{"compound": "RbLuTa2O7", "space_group": "P4/mmm", "method": "ML-r²SCAN", "average sound velocity [km s⁻¹]": 2.77}
{"compound": "BaZnPF", "space_group": "P4/nmm", "system": "at 300 K", "method": "ML-r²SCAN", "lattice thermal conductivity along the c axis [W/m-K]": 3.13}
{"compound": "Pm-3m TiRe(100) on P4mm BaTiO3(100)", "method": "ML-r2SCAN+rVV10", "interface dipole barrier [eV]": -0.24}
{"compound": "C10H30Br4NiO6", "space_group": "P-1", "method": "ML-r2SCAN+rVV10 shifted to the HSE06 gap", "predicted absorption edge offset above Eg [eV]": 0.244}